Estimates, from a fitted model

For each compound: ML-estimated coefficient of thermal expansion [10⁻⁶/K]; ML-estimated highest phonon frequency [cm⁻¹]; ML-estimated indentation hardness [HV]
CrFeCoSi0.15Ni0.85 14.1 300 176
H2S3O7 31.9 2400 160
Ga2MgGeSe6 9.3 340 384
ClO3 48.3 1300 110
Sc0.94Yb0.06BO3 3.9 1300 793
MnZnSi2O6 8.7 1100 760
TiNi2O4 9.7 740 921
Fe3N0.98C0.1 11.5 730 889
KSc(WO4)2 10.0 970 471
Pb2Sc0.68Nb1.32O6 6.5 820 521
Tm3Tl5 19.3 130 117
IrSrO 10.1 450 779
GeS0.8Se0.2 [Pnma] 13.8 310 145
Cu3IrO 11.5 470 404
Y4C3 [I-43d] 8.7 510 577
Mn0.8Zn0.2O 11.0 440 546
SmCoN2 8.8 710 1033
GaMoF6 20.3 630 379
Y1.002Fe0.0024Cu0.0006HO2 [Pnma] 10.7 2400 528
ScRhO3 [Pnma] 8.1 670 1401
HfNb2 [Fd-3m] 7.2 230 312
SiB5H11N3 24.5 2900 252
NMn3 15.7 570 950
Mo0.04PbS0.96O4 16.4 1200 115
SmZn11 19.6 250 455
CuTi4 10.2 280 334
ZnZrH6 17.1 1800 445
NaZn0.41Sn1.59O4 11.9 730 620
Ca2DyNbO6 9.6 770 792
FeP0.99Nb0.01O4 8.4 1200 835
Cu1.85Bi0.15O 4.6 600 253
Sc4Sn3O12 8.2 760 1185